Estimates for ideal, clean interfaces

1. P6₃/mmc V₂AlC(0001)/I4/mmm TiAl₃(101) interface: ML-r2SCAN+rVV10 work of separation 4.2 J/m²
2. Fm3̄m Cu(100)/Cmcm VB(001) interface: ML-r2SCAN+rVV10 work of separation 3.8 J/m²
3. Fm3̄m Rh(110)/P4₂/mnm MgF₂(100) interface: ML-r2SCAN+rVV10 (remark: this method failed a lab check: work of separation) work of separation 0.5 J/m²
4. P4132 Ta3Al2C(110) on R32 Ni3Se2(01-12): ML-r2SCAN+rVV10 work of separation 3.3 J/m²
5. I4/mcm Nb₅Si₃(100)/Pm3̄n Mo₃Ga(100) interface: ML-r2SCAN+rVV10 work of separation 4.6 J/m²
6. Pm3̄m TbMg(100)/Pm3̄m NdCd(110) interface: ML-r2SCAN+rVV10 work of separation 2 J/m²
7. Pm3̄n Nb₃Pt(110)/I4/mmm Ba₂ZrS₄(001) interface: ML-r2SCAN+rVV10 (remark: this method failed a lab check: work of separation) work of separation 1.6 J/m²
8. P6₃/mmc Nd(0001)/I4₁md NbP(101) interface: ML-r2SCAN+rVV10 work of separation 3.4 J/m²
9. P6₃/mmc Tb(0001)/Im3̄m Ta(111) interface: ML-r2SCAN+rVV10 work of separation 3.6 J/m²
10. Fm3̄m Mg₂Si(110)/Pnma CaSnO₃(100) interface: ML-r2SCAN+rVV10 work of separation 2 J/m²
11. Pnma PdSi(111)/Fm3̄m CaF₂(111) interface: ML-r2SCAN+rVV10 (remark: this method failed a lab check: work of separation) work of separation 0.4 J/m²
12. P63/mmc Ti2AlC(0001) on P6/mmm FeSn(10-10): ML-r2SCAN+rVV10 work of separation 3.3 J/m²